| Compound | Theory | Remark | Result |
|---|---|---|---|
| Ge7Sn with a Sc2O3 overlayer | ML-r2SCAN with hybrid band edges | a learned potential made the glass; this method failed a lab check | conduction band offset (Sc2O3 relative to Ge7Sn) 3.0 eV |
| InAs with an Al0.8Si0.2O1.6 overlayer | ML-r2SCAN with hybrid band edges | a learned potential made the glass; this method failed a lab check | conduction band offset (Al0.8Si0.2O1.6 relative to InAs) 4.0 eV |